Machine-learning estimates for possibly hypothetical materials (not calculations).

| crystal | symmetry | method | estimated Eg [eV] |
|---|---|---|---|
| Ca3BiAs | P21/c | ML-HSE06 | 1.2 |